Approximate values: calculated results with some random noise added.

What does approximate DFT (r2SCAN) give for the valence band offset (GaAs less Ge) of the GaAs/Ge(110) interface? about -0.47 eV.
For lead in aluminum at 800 K, we find the approximate DFT (r2SCAN) free energy of segregation to grain boundaries to be -0.7 eV.
As for a vertical BiOCl/MoS<sub>2</sub> heterostructure of monolayers, the electron barrier from the lower sheet into the upper with approximate r2SCAN+rVV10 with HSE06 band edges comes out at -1.51 eV.
Approximate hybrid DFT (HSE06) | a complex of Sn at the Ga position and a F interstitial in IGZO (No. 10, long-range-ordered alloy) (remark: F_i can rearrange into a lower defect) | binding energy (positive if they attract) (between neutral defects) | 2.84 eV
The short answer is that the approximate DFT (r2SCAN) migration barrier (in all three dimensions) for interstitial Na diffusion in carbon (No. 227, diamond-cubic, q=+1) is 2.29 eV.
Applied to R-3c LaAlO3(01-12) on Fm-3m PbTe(100), approximate r2SCAN+rVV10 gives the work of separation as about 0.0 J/m².
Modelling crystalline W<sub>3</sub>MoN<sub>4</sub> deposited on amorphous HfO<sub>2</sub>, interfacial oxygen 7 nm⁻² (remark: a learned potential made the glass) with approximate DFT (r2SCAN), one finds that the unrelaxed work of separation is about 4.0 J/m².
[approximate DFT (r2SCAN)] The partition energy (inside Al0.5Ga0.5As less inside GaAs) for interfacial Sc occupying Al or Ga lattice sites in the Al<sub>0.5</sub>Ga<sub>0.5</sub>As/GaAs(001) heterostructure (incorporated dose: 1.56x10^14 at/cm2) is about -0.1 eV.
With exchange and correlation described by approximate r2SCAN+rVV10 with HSE06 band edges, the hole barrier from the lower sheet into the upper for a vertical MoTeS/HfS<sub>2</sub> heterostructure of monolayers (remark: this method failed a lab check: barrier for holes) is about -0.62 eV.
Property: binding energy (positive if they attract) (between neutral defects); system: a complex of B at the C position and vanadium at the Si position in 4H-silicon carbide; approximate hybrid DFT (HSE06) value: 1.5 eV.
Within approximate r2SCAN+rVV10, the work of separation for Cmcm VB(010) on F-43m InSb(100) (remark: this method failed a lab check: work of separation) comes to about 2.7 J/m².
Evaluating the electron barrier for an YSi contact to Si(110), with In segregated at the interface (remark: this method failed its lab check) with approximate r2SCAN with HSE06 band edges gives 0.79 eV.
In this work, the hole barrier from the first layer into the second for Al0.125Ga0.875Sb/GaSb on InAs(110) at the approximate HSE06 with spin–orbit coupling level is 0.13 eV.
Approximate PBE0 binding energy (positive if they attract) (La_Hf(+1) + Si_Hf(+1) → La_Hf–Si_Hf(+2)) for a complex of La at the Hf position and Si at the Hf position in HZO (No. 7, long-range-ordered alloy) (remark: the host may rearrange around La_Hf–Si_Hf(+2); the host may rearrange around La_Hf(+1)): 0.55 eV.
For Pd in Al at 650 K, we find the approximate DFT (r2SCAN) free energy of segregation to grain boundaries to be about -0.47 eV.
The metastable transition level above valence band (-1/-2) for interstitial H next to interstitial H in hexagonal La2O3 (P-3m1), according to approximate DFT (r2SCAN), is about 1.78 eV.
For ML MoSSe (Se side down) supported on Au(110) (remark: this method failed a lab check: a barrier's change between two contacts, against spectra), we find the approximate r2SCAN+rVV10 with HSE06 band edges electron barrier to be 1.17 eV.
